Learned estimates of DFT results for possibly hypothetical materials (not simulated directly)

| crystal | symmetry | system | theory | phonon frequency below which 90% of the heat is carried [cm^-1] |
|---|---|---|---|---|
| triclinic Cr1 F4 Mo1 | P-1, No. 2 | calculated at 300 K | ML-DFT-r2SCAN | 190 |